Values estimated by a neural network for known or invented materials.

## Y2MnIn8 (P4/mmm), neutral Y vacancy, Y-rich
ML-r2SCAN meta-GGA results
E$_{form}$: 2.20 eV

## Tb5YN4 (Cm), neutral Y vacancy, Y-rich
ML-r2SCAN meta-GGA results
E$_{form}$: 3.51 eV

## tetragonal Hf1 Ir2 Pt1 (P4/mmm, No. 123), V$_\text{Hf}^{0}$, Hf-rich limit
ML-r2SCAN meta-GGA results
E$_{form}$: 6.13 eV

## monoclinic La2 Nb2 O5 (C2/m, No. 12), V$_\text{La}^{0}$, La-rich limit
ML-r2SCAN meta-GGA results
E$_{form}$: 4.30 eV

## tetragonal Ga1 La1 Mg1 Pd2 (I$\bar{4}$m2, No. 119), V$_\text{La}^{0}$, La-rich limit
ML-r2SCAN meta-GGA results
E$_{form}$: 3.63 eV

## tetragonal yttrium vanadate (P4$_2$/ncm, No. 138), v$_\text{V}^{0}$, V-rich limit
ML-r2SCAN meta-GGA results
E$_{form}$: 13.44 eV

## columbite magnesium metaniobate, V$_\text{O}^{0}$, O-rich limit
ML-HSE06 hybrid DFT results
E$_{form}$: 5.81 eV

## tetragonal O2 Pb1 Sn2 (I4/mmm, No. 139), V$_\text{O}^{0}$, O-rich limit
ML-r2SCAN meta-GGA results
E$_{form}$: 3.63 eV